# Properties predicted by machine learning for real and hypothetical materials (not calculations)

We ran ML-HSE06+SOC on the Al0.4375Ga0.5625As–Si0.28125Ge0.71875 heterointerface, coherently strained to (001)-oriented Al0.5Ga0.5P (remark: this method failed a lab check) and found that its ΔEc (second layer relative to the first layer) is -0.16 eV.
We ran ML-r²SCAN+rVV10 on SnAlInO5 (P63mc, No. 186) and found that its hole effective mass mh* is 3.4 m₀.
We ran ML-r²SCAN+rVV10 on C7H9BrCuN (C2/c) and found that its average electron effective mass is 4.0 m₀.
When TaMnBaRbO6 (F-43m, No. 216) is calculated with ML-r²SCAN+rVV10, the bulk modulus B0 is 190 GPa.
We ran ML-r²SCAN on amorphous (SiO2)0.844(Al2O3)0.111(TiO2)0.044 (remark: a learned potential made the glass) and found that its estimated bandgap energy with band tails included is 3.59 eV.
When monolayer WSi2N4 on TiTe2 is calculated with ML-r²SCAN+rVV10 with HSE06 band edges (remark: this method failed a lab check), the Ec − EF at the interface is 2.00 eV.
We ran ML-HSE on ZrGa2Er2Ba5O13 (P63/mmc, No. 194) and found that its optical dielectric constant is 3.64.
We ran ML-r²SCAN on amorphous SiO2/HfO2 with a mixed-oxide dipole layer (75% Ce, 25% Tc) (remark: a learned potential made the glass; this method failed a lab check; the HfO2 is largely crystalline) and found that its gate threshold voltage shift is -0.452 V.
When OsCuLa2O6 (R-3, No. 148) is calculated with ML-r²SCAN, the estimated Eg is 0.14 eV.
We ran ML-r²SCAN+rVV10 on C16H13S3Ni2 (P-1, No. 2) and found that its average electron effective mass is 6.1 m₀.
We ran ML-r²SCAN on the (10-10) facet of Ti15BaC12O6 (P63/mcm, No. 193) and found that its surface energy per unit area is 1.73 J/m².
We ran ML-r²SCAN+rVV10 on amorphous Ge24P15Sb61 (remark: a learned potential made the glass) and found that its per-atom formation energy is 0.16 eV atom⁻¹.
When monolayer α-In2Se3 (tetrahedral In down) on Ru(11-20) is calculated with ML-r²SCAN+rVV10, the unrelaxed work of adhesion is 4.91 J/m².
When RhPdSr2Cs2O7 (Pm, No. 6) is calculated with ML-r²SCAN, the hole effective mass mh* is 6.9 m₀.
We ran ML-r²SCAN on the (110) facet of Sn15U2Li3Te20 (I4/mmm, No. 139) and found that its electron work function is 4.32 eV.
We ran ML-r²SCAN on GeNb9O9S20F (Cm, No. 8) and found that its estimated Eg is 1.21 eV.